formula  symmetry  system  functional  remark  result
KIn(CO3)2  No. 148  -  ML-r²SCAN  -  estimated band gap 4.17 eV
CoMnCr4S8  F-43m  (100) surface  ML-r²SCAN  -  specific surface energy 0.80 J/m2
a-(B2O3)0.439(HfO2)0.317(ZrO2)0.245  -  -  ML-r²SCAN+rVV10  a learned potential made the glass  per-atom formation energy -3.03 eV per atom
SnMoO4I2  No. 1  -  ML-HSE  -  estimated band gap 1.17 eV
a-Ag28Si14Se58 (at.%)  -  -  ML-r²SCAN+rVV10  a learned potential made the glass  per-atom formation energy -0.21 eV per atom
amorphous Si80Ti20 oxide  -  -  an ML model of a learned potential  -  density 2.36 g cm⁻³
monolayer PtTe2 on Y(0001)  -  -  ML-r²SCAN+rVV10 with HSE06 band edges  this method failed a lab check  Schottky barrier height for electrons 0.98 eV
BL PbBi2Te2S2  -  -  ML-r²SCAN+rVV10  this method failed a lab check  interlayer separation energy 0.291 J/m2
Rb4PbCl6  R-3c  Rb and Pb on each other's sites, charge: 0  ML-r²SCAN+rVV10  -  ΔE for site exchange of a nearby atom pair 0.69 eV
LuTi9Ni6Rh10  P4/mmm  -  ML-r²SCAN  -  ħω_p 2.85 eV
CuCdGaS3  No. 8  Ge-for-Ga substitution  ML-r²SCAN with HSE06 band edges  further charges may be stable  (+/0) defect level above the top of the valence band 1.11 eV
a-(HfO2)0.77(Al2O3)0.149(MgO)0.08  -  -  ML-r²SCAN  a learned potential made the glass  ε(0) 16.2